# Predictions of a model fitted to DFT for known or invented materials (not calculations)

[ML-r2SCAN with HSE06 band edges] TiAl3 on 6H-SiC(0001) (remark: this method failed a lab check): electron barrier = 0.95 eV
[ML-r2SCAN with HSE06 band edges] HfPt₃ in contact with 3C-SiC(001) (remark: this method failed a lab check): electron barrier = 0.70 eV
[ML-r2SCAN with HSE06 band edges] ZrB2 on 3C-SiC(001) (remark: this method failed a lab check): electron barrier = 0.45 eV
[ML-r2SCAN with HSE06 band edges] PtGe in contact with AlN(101̄0) (remark: this method failed a lab check): electron barrier = 2.93 eV
[ML-r2SCAN with HSE06 band edges] YIn in contact with AlP(110) (remark: this method failed a lab check): electron barrier = 0.47 eV
[ML-r2SCAN with HSE06 band edges] Ca₅Si₃ in contact with 6H-SiC(0001) (remark: this method failed a lab check): electron barrier = 0.88 eV
[ML-r2SCAN with HSE06 band edges] ZrRu in contact with AlGaAs₂(001) (remark: this method failed a lab check): electron barrier = 0.77 eV
[ML-r2SCAN with HSE06 band edges] MoN in contact with AlGaN₂(0001̄) (remark: this method failed a lab check): electron barrier = 2.50 eV
[ML-r2SCAN with HSE06 band edges] CuS in contact with InAs(110) (remark: this method failed a lab check): electron barrier = -0.41 eV
[ML-r2SCAN with HSE06 band edges] TiCr₂ in contact with β-Ga₂O₃(2̄01) (remark: this method failed a lab check): electron barrier = -0.13 eV
[ML-r2SCAN with HSE06 band edges] Sc₃In in contact with diamond(001) (remark: this method failed a lab check): electron barrier = 3.93 eV
[ML-r2SCAN with HSE06 band edges] CuGa₂ in contact with c-BN(001) (remark: this method failed a lab check): electron barrier = 3.14 eV
[ML-r2SCAN with HSE06 band edges] Pd₂B in contact with ZnO(0001̄) (remark: this method failed a lab check): electron barrier = 0.22 eV
[ML-r2SCAN with HSE06 band edges] Er3Si5 on c-BN(001) (remark: this method failed a lab check; 4f levels left out): electron barrier = 3.35 eV
[ML-r2SCAN with HSE06 band edges] PdCoO₂ in contact with Si(001) (remark: this method failed a lab check): electron barrier = 0.34 eV
[ML-r2SCAN with HSE06 band edges] Zr₂Rh in contact with ZnO(101̄0) (remark: this method failed a lab check): electron barrier = -0.25 eV
[ML-r2SCAN with HSE06 band edges] Ti₂N in contact with InP(001) (remark: this method failed a lab check): electron barrier = 0.35 eV
[ML-r2SCAN with HSE06 band edges] HfOs in contact with Si(110) (remark: this method failed a lab check): electron barrier = 0.35 eV
[ML-r2SCAN with HSE06 band edges] ZrW₂ in contact with ZnO(0001) (remark: this method failed a lab check): electron barrier = -0.36 eV
[ML-r2SCAN with HSE06 band edges] HfAl₃ in contact with H-terminated diamond(001) (remark: this method failed a lab check): electron barrier = 4.87 eV
[ML-r2SCAN with HSE06 band edges] TaMoN in contact with 4H-SiC(0001̄) (remark: this method failed a lab check): electron barrier = 1.27 eV
[ML-r2SCAN with HSE06 band edges] Ti₂Ga in contact with 3C-SiC(110) (remark: this method failed a lab check): electron barrier = 0.29 eV
[ML-r2SCAN with HSE06 band edges] Be₅Au in contact with Ge(110) (remark: this method failed a lab check): electron barrier = 0.60 eV
[ML-r2SCAN with HSE06 band edges] Hf₂Si in contact with GaN(0001̄) (remark: this method failed a lab check): electron barrier = 0.79 eV
[ML-r2SCAN with HSE06 band edges] Ta₃Sn in contact with GaN(0001) (remark: this method failed a lab check): electron barrier = 0.48 eV
[ML-r2SCAN with HSE06 band edges] CuGa₂ in contact with GaN(101̄0) (remark: this method failed a lab check): electron barrier = 1.00 eV
[ML-r2SCAN with HSE06 band edges] Er₅Si₃ in contact with Si(001), with Al segregation (remark: this method failed a lab check; 4f levels left out): electron barrier = 0.24 eV
[ML-r2SCAN with HSE06 band edges] Y₃Si₅ in contact with 3C-SiC(110) (remark: this method failed a lab check): electron barrier = 0.50 eV
[ML-r2SCAN with HSE06 band edges] Nb₃Au in contact with AlN(0001) (remark: this method failed a lab check): electron barrier = 2.49 eV
[ML-r2SCAN with HSE06 band edges] ZrOs on 6H-SiC(000-1) (remark: this method failed a lab check): electron barrier = 1.63 eV
[ML-r2SCAN with HSE06 band edges] TiS in contact with Ge(001) (remark: this method failed a lab check): electron barrier = 0.62 eV
[ML-r2SCAN with HSE06 band edges] TiC in contact with 3C-SiC(110) (remark: this method failed a lab check): electron barrier = 0.27 eV